{"compound": "a-HfO2 with a Cu3Ag overlayer", "method": "ML-DFT-r2SCAN", "remark": "a learned potential made the glass; this method failed a lab check", "WF_eff [eV]": 3.99}
{"compound": "Al0.4375In0.5625As/Al0.25Ga0.75As0.75Sb0.25 heterojunction on a (110) AlAs0.375Sb0.625 substrate", "method": "ML-HSE06+SOC", "remark": "this method failed a lab check", "conduction band offset Ec(Al0.25Ga0.75As0.75Sb0.25) − Ec(In0.5625Al0.4375As) [eV]": -0.06}
{"compound": "orthorhombic Bi3La2Rh4 (100)", "space_group": "Cmce", "method": "ML-DFT-r2SCAN", "WF [eV]": 3.61}
{"compound": "tetragonal Al2Ba9V", "space_group": "P4/mmm", "method": "ML-DFT-r2SCAN", "formation enthalpy [eV per atom]": 0.05}